# Output of a DFT surrogate for possibly hypothetical materials

Sr$_2$GeSe$_4$ in No. 40, Pd$_\text{Se}$, at the chemical potential limit most favorable to the defect; ML-r2SCAN+rVV10 with HSE06 band edges (remark: further charges may be stable); E$_{form}$ (E$_F$ at midgap): 2.10 eV